ML estimates for real and hypothetical materials (not calculations)

Compound & Theory & Remark & Static k value \\
\hline
amorphous Y55La28Si17 oxynitride with 50% N & ML-r2SCAN & a learned potential made the glass & 22.2 \\